Approximate values: calculated results with some random noise added.

For a system consisting of the Ga-O pair (Ga_Al–O_i) in α-aluminum(III) oxide (No. 167) (remark: some electrons of Ga_Al–O_i(-4) may be the host's own; Ga_Al–O_i(-4) may not be converged; some electrons of Ga_Al(-2) may be the host's own), the approximate HSE06 binding energy of the complex for Fermi energy at the conduction band edge (energy released on pairing) is about 0.26 eV.
For the binding energy of the complex for (N_O-H_i)⁺⁵ from N_O⁺⁴ + H_i⁺¹ (energy released on pairing) of N on O's site next to interstitial H in cubic Y2O3 (Ia-3) (remark: the host may rearrange around N_O–H_i(+5); N_O–H_i(+5) may not be converged), approximate PBE0 yields -1.13 eV.
Result for As on C's site next to Si on C's site in C (Fd-3m), approximate r²SCAN level, binding energy of the complex for (As_C-Si_C)⁺¹ from As_C⁺¹ + Si_C⁰ (energy released on pairing): about -2.23 eV.
[approximate HSE06] The binding energy of the complex for (Al_Hf-Lu_Hf)⁺¹ from Al_Hf⁺¹ + Lu_Hf⁰ (energy released on pairing) for the Al-Lu pair (Al_Hf–Lu_Hf) in monoclinic hafnium(IV) oxide (remark: the host may rearrange around Al_Hf–Lu_Hf(+1); a lower state of Al_Hf–Lu_Hf(+1) may be missing; the host may rearrange around Al_Hf(+1)) is 1.4 eV.
We consider Mn on Ga's site next to O on N's site in wurtzite GaN (P63mc), for which the approximate HSE06 binding energy of the complex for Fermi energy at the conduction band edge (energy released on pairing) is about 0.8 eV.
For the As-Sn pair (As_C–Sn_C) in diamond (carbon) (remark: As_C–Sn_C(0) may not be converged), approximate HSE06 gives the binding energy of the complex for (As_C-Sn_C)⁰ from As_C⁰ + Sn_C⁰ (energy released on pairing) as about -2.1 eV.
This section concerns the N-H pair (N_O–H_i) in monoclinic hafnium(IV) oxide (No. 14) (remark: the host may rearrange around N_O–H_i(+6); N_O–H_i(+6) may not be converged; N_O(+5) may not be converged), whose binding energy of the complex for (N_O-H_i)⁺⁶ from N_O⁺⁵ + H_i⁺¹ (energy released on pairing) in approximate PBE0 is about -1.1 eV.
Applied to the Ti-Y pair (Ti_Al–Y_Al) in α-aluminum(III) oxide (No. 167), approximate HSE06 gives the binding energy of the complex for Fermi energy at the conduction band edge (energy released on pairing) as 0.16 eV.
At the approximate r²SCAN level, the binding energy of the complex for (O_i-O_i)⁻² from O_i⁻² + O_i⁰ (energy released on pairing) for interstitial O next to interstitial O in hexagonal La2O3 (P-3m1) is -0.01 eV.
Entry for the Mg-O pair (Mg_Ga–O_As) in zinc-blende gallium monoarsenide (No. 216): approximate HSE06 binding energy of the complex for Fermi energy at mid-gap (energy released on pairing) = about 1.3 eV.
The approximate PBE0 result for the binding energy of the complex for (C_O-Vac_O)⁺⁶ from C_O⁺⁴ + Vac_O⁺² (energy released on pairing) of the C-vacancy pair (C_O–Vac_O) in bixbyite diindium trioxide (No. 206) (remark: C_O–v_O(+6) may not be converged; the host may rearrange around C_O(+4)) is about -2.09 eV.
The binding energy of the complex for (C_Al-N_O)⁻³ from C_Al⁻² + N_O⁻¹ (energy released on pairing) for the C-N pair (C_Al–N_O) in sapphire (aluminum(III) oxide) (remark: the host may rearrange around C_Al(-2)), according to approximate HSE06, is 1.12 eV.
Applied to the Al-B pair (Al_Si–B_C) in 4H-carborundum, approximate HSE06 gives the binding energy of the complex for Fermi energy at the valence band edge (energy released on pairing) as about 1.37 eV.
The approximate r²SCAN binding energy of the complex for (Al_Zn-Vac_O)⁺¹ from Al_Zn⁺¹ + Vac_O⁰ (energy released on pairing) for the Al-vacancy pair (Al_Zn–Vac_O) in B4 zinc monoxide is about -1.10 eV.
Note on the Si-O pair (Si_Hf–O_i) in hafnium zirconate (HfZrO4) (No. 7, an ordered alloy) (remark: the host may rearrange around O_i(+2)): binding energy of the complex for (Si_Hf-O_i)⁺² from Si_Hf⁰ + O_i⁺² (energy released on pairing) with approximate r²SCAN is 1.3 eV.
